Estimated by a model fitted to DFT

## orthorhombic Zn2SnO4 (001) [spinel (100)] covered by hexagonal InN (11-20)
estimated r2SCAN+rVV10 results
work of separation W_sep: 1.86 J/m^2

## cubic RuAl (100) covered by cubic SrPd2 (111)
estimated r2SCAN+rVV10 results
work of separation W_sep: 2.76 J/m^2